Output of a DFT surrogate for possibly hypothetical materials

Rh(111) on Ti-ended Ti3SiC2(0001) (312 MAX structure)
functional: ML-r2SCAN+rVV10
remark: this method failed a lab check
contact angle (CA): 0 °

C4H16B10 in C2/c, monoclinic
functional: ML-DFT-r2SCAN
averaged LO-phonon energy E_LO: 43.5 meV

Ag4FeO8Sc3 in P21, monoclinic
functional: ML-r2SCAN+U
ΔE to next VB (same spin): 0.010 eV

AgAlZn2 in P4/mmm, tetragonal
functional: ML-DFT-r2SCAN
universal elastic anisotropy (A_U): 4.4